Machine-learning estimates for materials that may not exist (not simulated directly)

formula & functional & remark & electron barrier from the first layer into the second [eV] \\
\hline
AlAs0.5Sb0.5/In0.75Al0.25As on InAs(001) & ML-HSE06 + SOC & this method failed a lab check & -0.7 \\
AlSb/In$_{0.25}$Al$_{0.75}$As$_{0.125}$Sb$_{0.875}$ heterojunction, strained to GaSb (110) & ML-HSE06 + SOC & this method failed a lab check & 0.0 \\
ZnSe/GaAsP (P content 37.5%) heterojunction, strained to InP (110) & ML-HSE06 + SOC & this method failed a lab check & -0.2 \\
AlAsSb (Sb content 50%)/HgZnSe (Hg content 31.25%) heterojunction, strained to Si$_{0.375}$Ge$_{0.625}$ (001) & ML-HSE06 + SOC & this method failed a lab check & -0.6 \\
AlAsSb (Sb content 56.25%)/In$_{0.4375}$Ga$_{0.5625}$As$_{0.8125}$P$_{0.1875}$ heterojunction, strained to In$_{0.875}$Ga$_{0.125}$P (001) & ML-HSE06 + SOC & this method failed a lab check & -0.7 \\
In0.75Al0.1875Ga0.0625As/Al0.625Ga0.375As0.1875Sb0.8125 on InP(001) & ML-HSE06 + SOC & this method failed a lab check & 0.9 \\
CdZnO (Cd content 25%)/AlGaN (Al content 56.25%) heterojunction, strained to ZnO (10$\bar{1}$0) & ML-HSE06 + SOC & this method failed a lab check & 1.4 \\
In0.1875Ga0.8125As0.0625Sb0.9375/AlSb on In0.125Al0.875Sb(001) & ML-HSE06 + SOC & this method failed a lab check & 0.8 \\